# Neural-network predictions for known or invented materials

## SnGeI4 in #10
ML-r2SCAN+rVV10 results
shear modulus: 8.2 GPa

## VGaF5 in #14
ML-r2SCAN+U results
shear modulus: 33.4 GPa